Throughout this document, values are a machine-learned model's estimates of what the named functional would produce, not calculations or measurements. Some random noise has been added.

Note that the ML-predicted HSE06 binding energy of the complex (positive means attraction) for neutral defects for the Scᵢ–Sr_La complex in hexagonal lanthana (P-3m1, #164) is 4.9 eV.
If you need the binding energy (positive if they attract) (between neutral defects) for Nb on B's site next to interstitial Al in h-BN (P63/mmc), ML-predicted HSE06 gives 4.3 eV.
Note that the ML-predicted HSE06 complex binding energy for neutral pair from neutral constituents (positive means attraction) for a vacancy of Al next to Be on La's site in rhombohedral LaAlO3 (R-3c) is 1.11 eV.
For the binding energy (positive if they attract) (between neutral defects) for a nearest-neighbor F_O–V_Hf pair in HfO4Zr (Pc, no. 7, long-range-ordered alloy), the ML-predicted HSE06 value is 4.7 eV.
The E_b (positive if bound) for neutral pair from neutral constituents for C on Sb's site next to Ta on Ga's site in zinc-blende GaSb (F-43m), according to ML-predicted HSE06, is 1.7 eV.
As for the complex formed by a fluorine-on-antimony substitution and a carbon-on-antimony substitution (FSb–CSb) in zinc-blende gallium(III) antimonide, the binding energy for neutral pair from neutral constituents (isolated defects minus complex) with ML-predicted HSE06 comes out at 1.3 eV.
As for interstitial gold complexed with interstitial manganese in monoclinic HfO2 (No. 14), the binding energy Eb (neutral pair from neutral constituents, > 0 is attractive) with ML-predicted HSE06 comes out at about 2.7 eV.
ML-predicted HSE06 | As on the Mg site paired with interstitial Mn in MgO | E_b (neutral pair from neutral constituents, energy released on pairing) | about 4.6 eV
The pairing energy for neutral defects (positive if bound) obtained with ML-predicted HSE06 for the lithium-silver pair (Li_i–Ag_i) in diamond (C) is 2.6 eV.
